A fitted model's guesses (not calculations)

Task: estimate the ML-r2SCAN result for a CaBi₂ contact to GaSb(100).
Answer: interface energy E_int -0.2 J/m2

Task: estimate the ML-r2SCAN result for a BePd contact to Ge(100).
Answer: interface energy E_int 0.8 J/m2